Machine-learning estimates, not calculations

Formula & Method & Remark & Work of separation per unit area [J m⁻²] \\
\hline
AlB$_2$(0001) grown on CuSe$_2$(001) & ML-estimated r2SCAN+rVV10 & - & 2.01 \\
GdAlO$_3$(100) grown on CaNb$_2$O$_6$(010) & ML-estimated r2SCAN+rVV10 & - & 1.81 \\
PdCu$_3$(110) grown on WO$_3$(001) & ML-estimated r2SCAN+rVV10 & this method failed a lab check: work of separation & 1.1 \\
Nb$_2$AlC(0001) grown on CaMg$_2$Bi$_2$(0001) & ML-estimated r2SCAN+rVV10 & this method failed a lab check: work of separation & 2.24 \\
Gd$_2$BiO$_2$(001) grown on tetragonal YSi$_2$(001) & ML-estimated r2SCAN+rVV10 & - & 2.32 \\
Hf(10$\bar{1}$0) grown on LuIr$_2$(100) & ML-estimated r2SCAN+rVV10 & - & 5.12 \\
Pm-3n V3Sn(110) on Pm-3m RuAl(110) & ML-estimated r2SCAN+rVV10 & - & 5.11 \\
Ga(111) grown on Na(100) & ML-estimated r2SCAN+rVV10 & - & 1.17 \\
ErMg(111) grown on ZnO$_2$H$_2$(001) & ML-estimated r2SCAN+rVV10 & this method failed a lab check: work of separation & 2.46 \\
YNi$_2$(110) grown on Pt(100) & ML-estimated r2SCAN+rVV10 & - & 5.01 \\
Au(100) grown on ZrSi(010) & ML-estimated r2SCAN+rVV10 & - & 2.86 \\
Pm-3m SrZrO3(110) on F-43m CdSe(110) & ML-estimated r2SCAN+rVV10 & - & 1.15 \\